At the ML-r²SCAN with spin–orbit coupling level, C2H7O8PSr (F-43m) shows a spin-splitting coefficient α for conduction electrons of 0.0196 eV Å.
According to ML-r²SCAN with spin–orbit coupling, KCu2BrCl2 (P2_1/m, No. 11) has a spin-splitting coefficient α for conduction electrons of 0.0000 eV Å.
At the ML-r²SCAN with spin–orbit coupling level, Ba3Dy2Ta24O45 (P4_1, No. 76) shows a spin-splitting coefficient α for conduction electrons of 0.1272 eV Å.
At the ML-r²SCAN with spin–orbit coupling level, Na3In2RhSe6 (C2/m, No. 12) shows a spin-splitting coefficient α for conduction electrons of 0.0000 eV Å.
According to ML-r²SCAN with spin–orbit coupling, Cs2LiPuI6 (C2/m, No. 12) has a spin-splitting coefficient α for conduction electrons of 0.0000 eV Å.
According to ML-r²SCAN with spin–orbit coupling, Cs4Ga2S5 (P-1, No. 2) has a spin-splitting coefficient α for conduction electrons of 0.0000 eV Å.
At the ML-r²SCAN with spin–orbit coupling level, Ba3GeS5 (I4/mcm) shows a spin-splitting coefficient α for conduction electrons of 0.0000 eV Å.
At the ML-r²SCAN with spin–orbit coupling level, KPuNbO5 (C2/c, No. 15) shows a spin-splitting coefficient α for conduction electrons of 0.0000 eV Å.
According to ML-r²SCAN with spin–orbit coupling, Cs2Cd2O3 (P21/c) has a spin-splitting coefficient α for conduction electrons of 0.0000 eV Å.
At the ML-r²SCAN with spin–orbit coupling level, Sr2VN3 (C2/c, No. 15) shows a spin-splitting coefficient α for conduction electrons of 0.0000 eV Å.
At the ML-r²SCAN with spin–orbit coupling level, ZnSn2O5 (Cmcm, No. 63) shows a spin-splitting coefficient α for conduction electrons of 0.0000 eV Å.
According to ML-r²SCAN with spin–orbit coupling, Ag3Sb2(PO3)3F6 (C2/c, No. 15) has a spin-splitting coefficient α for conduction electrons of 0.0000 eV Å.
According to ML-r²SCAN with spin–orbit coupling, Sm3NbO4S3 (Pna2_1, No. 33) has a spin-splitting coefficient α for conduction electrons of 0.0902 eV Å.
According to ML-r²SCAN with spin–orbit coupling, WO3(N2O4) (P-4, No. 81) has a spin-splitting coefficient α for conduction electrons of 0.0892 eV Å.
According to ML-r²SCAN with spin–orbit coupling, C8HKN4O2 (P2_1/c, No. 14) has a spin-splitting coefficient α for conduction electrons of 0.0000 eV Å.
At the ML-r²SCAN with spin–orbit coupling level, Ca2HgSb2 (Pnma, No. 62) shows a spin-splitting coefficient α for conduction electrons of 0.0000 eV Å.
At the ML-r²SCAN with spin–orbit coupling level, Na2TlAgF6 (R3) shows a spin-splitting coefficient α for conduction electrons of 0.0534 eV Å.
According to ML-r²SCAN with spin–orbit coupling, MgTa2V4Ge6S10 (R-3, No. 148) has a spin-splitting coefficient α for conduction electrons of 0.0000 eV Å.
According to ML-r²SCAN with spin–orbit coupling, potassium oxalate (Pbam, No. 55) has a spin-splitting coefficient α for conduction electrons of 0.0000 eV Å.
At the ML-r²SCAN with spin–orbit coupling level, C24H26F4O4 (P-1, No. 2) shows a spin-splitting coefficient α for conduction electrons of 0.0000 eV Å.
At the ML-r²SCAN with spin–orbit coupling level, Rb2GeOsBr7Cl (Cm, No. 8) shows a spin-splitting coefficient α for conduction electrons of 0.0910 eV Å.
According to ML-r²SCAN with spin–orbit coupling, PuSnICl2 (P1, No. 1) has a spin-splitting coefficient α for conduction electrons of 0.4300 eV Å.
According to ML-r²SCAN with spin–orbit coupling, CaAs2S6 (C2/c, No. 15) has a spin-splitting coefficient α for conduction electrons of 0.0000 eV Å.
According to ML-r²SCAN with spin–orbit coupling, AgScF4 (C2/c, No. 15) has a spin-splitting coefficient α for conduction electrons of 0.0000 eV Å.
According to ML-r²SCAN with spin–orbit coupling, CaSe2 (I4/mcm, No. 140) has a spin-splitting coefficient α for conduction electrons of 0.0000 eV Å.
At the ML-r²SCAN with spin–orbit coupling level, C14H12N2O6Li (C2/c, No. 15) shows a spin-splitting coefficient α for conduction electrons of 0.0000 eV Å.
According to ML-r²SCAN with spin–orbit coupling, C12O6N4 (P-1) has a spin-splitting coefficient α for conduction electrons of 0.0000 eV Å.
At the ML-r²SCAN with spin–orbit coupling level, Rb3SnCl5 (I4/mcm, No. 140) shows a spin-splitting coefficient α for conduction electrons of 0.0000 eV Å.
At the ML-r²SCAN with spin–orbit coupling level, BeSi4Ag2Te7Se2S (P-1, No. 2) shows a spin-splitting coefficient α for conduction electrons of 0.1515 eV Å.
At the ML-r²SCAN with spin–orbit coupling level, N5H10 (P2_1/c, No. 14) shows a spin-splitting coefficient α for conduction electrons of 0.0000 eV Å.
According to ML-r²SCAN with spin–orbit coupling, InLuI6 (C2, No. 5) has a spin-splitting coefficient α for conduction electrons of 0.1877 eV Å.